Output of a DFT surrogate for materials that may not exist (not calculations)

ML-HSE06 predicts that NiPW (F-43m, no. 216) has an estimated SOC-corrected band gap of 0.0 eV.
ML-HSE06 predicts that Ga3N5W (P21, no. 4) has an estimated SOC-corrected band gap of 3.0 eV.
ML-GW (G0W0@r2SCAN) gives Ag2HgSiTe3S (Cm) an estimated SOC-corrected band gap of 0.9 eV.
ML-r2SCAN predicts that La3TiGa3Sn2 (P-62m) has an estimated SOC-corrected band gap of 0.0 eV.
ML-r2SCAN predicts that Bi3Ga10In2Lu5O30 (R-3, no. 148) has an estimated SOC-corrected band gap of 3.1 eV.
ML-HSE06 gives Ba3OSi (P63/m, no. 176) an estimated SOC-corrected band gap of 0.5 eV.
ML-r2SCAN gives PtS2Te (Pmna, no. 53) an estimated SOC-corrected band gap of 0.5 eV.
ML-HSE06 predicts that H20Mg14N6NiS4 (R-3m, no. 166) has an estimated SOC-corrected band gap of 3.1 eV.
ML-r2SCAN predicts that Al3Ca3IrSb2 (P-62m, no. 189) has an estimated SOC-corrected band gap of 0.0 eV.
ML-HSE06+D3 gives STl (C2/m, no. 12) an estimated SOC-corrected band gap of 1.2 eV.
ML-r2SCAN predicts that AlMg4SiY2 (P-6m2, no. 187) has an estimated SOC-corrected band gap of 0.0 eV.
ML-r2SCAN predicts that Ir2La5Si6Ti3 (Immm, no. 71) has an estimated SOC-corrected band gap of 0.0 eV.
ML-r2SCAN+U predicts that MgO12Sm6W (R-3, no. 148) (remark: 4f levels left out) has an estimated SOC-corrected band gap of 1.6 eV.
ML-HSE06 predicts that FrK2NbS4 (I-42m, no. 121) has an estimated SOC-corrected band gap of 3.2 eV.
ML-HSE06 predicts that AlFeRhV (F-43m, no. 216) has an estimated SOC-corrected band gap of 0.2 eV.
ML-r2SCAN gives Mo2Pt3Rh3 (P2/m, no. 10) an estimated SOC-corrected band gap of 0.0 eV.
ML-r2SCAN gives La2Rh2Si (Cmmm, no. 65) an estimated SOC-corrected band gap of 0.0 eV.
ML-r2SCAN gives Cu8Mn (I4/mmm, no. 139) an estimated SOC-corrected band gap of 0.0 eV.
ML-r2SCAN gives Ca2Cu2Pt6Sb4Zn (R3m, no. 160) an estimated SOC-corrected band gap of 0.0 eV.
ML-HSE06 predicts that GeK2O6Rh2 (C2/m, no. 12) has an estimated SOC-corrected band gap of 3.9 eV.
ML-GW (G0W0@r2SCAN) predicts that Ba4Mo3Se7 (Fm-3m, no. 225) has an estimated SOC-corrected band gap of 1.7 eV.
ML-r2SCAN gives HfIr2SrZr (I-4m2, no. 119) an estimated SOC-corrected band gap of 0.0 eV.
ML-r2SCAN+rVV10 gives Ga2S2Te (I41md, no. 109) an estimated SOC-corrected band gap of 2.4 eV.
ML-HSE06 predicts that C9H6FeO8 (P-1, no. 2) has an estimated SOC-corrected band gap of 3.6 eV.